TaRuAs [F-43m, no. 216], Ge-for-As substitution, in the growth limit that most favours this defect by ML-r2SCAN with HSE06 band edges (remark: further charges may be stable) → formation energy with Fermi level in mid gap 0.35 eV
HfMo2O8 [C2/m], Br on O's site, in the growth that favours it most by ML-r2SCAN+rVV10 with HSE06 band edges (remark: further charges may be stable) → formation energy with Fermi level in mid gap 0.44 eV
Al2AsP [P-4m2], interstitial Li by an ML model of the study of a defect (r2SCAN, against HSE06's band edges) (remark: further charges may be stable) → defect's formation energy in mid-gap, under the growth that favours it -0.05 eV
CaAl2O4 [Pnma, no. 62], antisite Al on the Ca sublattice by an ML model of the study of a defect (r2SCAN, against HSE06's band edges) (remark: further charges may be stable) → defect's formation energy in mid-gap, under the growth that favours it 0.93 eV
BeZnGe2As4 [I-4, no. 82], Tm-for-Zn substitution, in the growth limit that most favours this defect by ML-r2SCAN with HSE06 band edges (remark: further charges may be stable) → formation energy with Fermi level in mid gap 2.71 eV
barium tetragermanate-type BaSi4O9 [P321, no. 150], Bi-for-Si substitution, in the growth limit that most favours this defect by ML-r2SCAN with HSE06 band edges (remark: further charges may be stable) → formation energy with Fermi level in mid gap 2.31 eV
BaNd2S4 [I-42d], As on S's site by an ML model of the study of a defect (r2SCAN+rVV10, against HSE06's band edges) (remark: further charges may be stable) → defect's formation energy in mid-gap, under the growth that favours it 1.09 eV
CsSmS2 [P63/mmc, no. 194], F-for-S substitution, in the growth limit that most favours this defect by ML-r2SCAN with HSE06 band edges (remark: further charges may be stable) → formation energy with Fermi level in mid gap -0.35 eV
Na2PtSe2 [Cmc21, no. 36], Cl interstitial defect, in the growth limit that most favours this defect by ML-r2SCAN with HSE06 band edges (remark: further charges may be stable) → formation energy with Fermi level in mid gap 1.94 eV
LaGaO3 [Pnma, no. 62], H-for-O substitution, in the growth limit that most favours this defect by ML-r2SCAN with HSE06 band edges (remark: further charges may be stable) → formation energy with Fermi level in mid gap 0.96 eV
ZnAs2O4 [P21/c], Cr on Zn's site, in the growth that favours it most by ML-r2SCAN+rVV10 with HSE06 band edges (remark: further charges may be stable) → formation energy with Fermi level in mid gap 1.39 eV
Cd4SeS3 [R3m, no. 160], Ag-for-Cd substitution, in the growth limit that most favours this defect by ML-r2SCAN+rVV10 with HSE06 band edges (remark: further charges may be stable) → formation energy with Fermi level in mid gap 0.58 eV
Ca3OS2 [P-3m1, no. 164], antisite S on the O sublattice, in the growth limit that most favours this defect by ML-r2SCAN with HSE06 band edges (remark: further charges may be stable) → formation energy with Fermi level in mid gap 1.14 eV
Sr3Mg3SiO8 [Cm], interstitial O, in the growth that favours it most by ML-r2SCAN with HSE06 band edges (remark: further charges may be stable) → formation energy with Fermi level in mid gap 1.32 eV
Rb5Dy2Sc3Cd2Se18 [Cc], Se vacancy, in the growth that favours it most by ML-r2SCAN with HSE06 band edges (remark: further charges may be stable) → formation energy with Fermi level in mid gap 0.37 eV
SnGeS3 [P21/c], Ga on Sn's site, in the growth that favours it most by ML-r2SCAN+rVV10 with HSE06 band edges (remark: further charges may be stable) → formation energy with Fermi level in mid gap 1.00 eV